A fitted model's guesses for known or invented materials (not simulated directly)

| compound | method | remark | result |
|---|---|---|---|
| K0.5Ag0.5NbO3/sodium antimonate heterostructure on SrZr0.5Ti0.5O3(001) | an ML model of a dielectric-dependent hybrid + spin-orbit coupling | this method failed a lab check | valence-band edge of K0.5Ag0.5NbO3 above that of NaSbO3 0.86 eV |
| PbTi0.25Ge0.75O3/NaSbO3 on BaHf0.25Ti0.75O3(001) | an ML model of a dielectric-dependent hybrid + spin-orbit coupling | this method failed a lab check | valence-band edge of PbTi0.25Ge0.75O3 above that of NaSbO3 1.39 eV |
| β-In0.25Ga1.75O3/β-AlIn0.25Ga0.75O3 heterostructure on β-Al0.5Ga1.5O3(−201) | an ML model of a dielectric-dependent hybrid + spin-orbit coupling | this method failed a lab check | valence-band edge of β-In0.25Ga1.75O3 above that of β-AlIn0.25Ga0.75O3 0.21 eV |
| yttrium scandate/CaZr0.5Ti0.5O3 heterostructure on NaNbO3(001) | an ML model of a dielectric-dependent hybrid + spin-orbit coupling | this method failed a lab check | valence-band edge of YScO3 above that of CaZr0.5Ti0.5O3 0.30 eV |